Neural-network predictions (not first-principles results)

With ML-r2SCAN+rVV10, we obtain for monolayer MoSSe (S side down) on graphite a rigid work of separation of 0.33 J m-2.
With ML-r2SCAN+rVV10, we obtain for monolayer InSe on ZrSiTe a rigid work of separation of 0.26 J m-2.
With ML-r2SCAN+rVV10, we obtain for the IrO₂(110)/1L-antimonene contact a rigid work of separation of 2.43 J m-2.
With ML-r2SCAN+rVV10, we obtain for the TiS₂/1L-Bi₂Se₃ contact a rigid work of separation of 0.25 J m-2.